These calculated values have been blurred a little, so none is exact

monoclinic HfO2 (P21/c), C on O's site next to S on O's site; approximate HSE06 (remark: a level of C_O–S_O may be missing); ε(2-/0) − E$_v$ 3.72 eV
θ-Al$_2$O$_3$ (C2/m, no. 12), arsenic interstitial migration, charge state -1; approximate r2SCAN; barrier to migration in the [0 1 0] direction 0.39 eV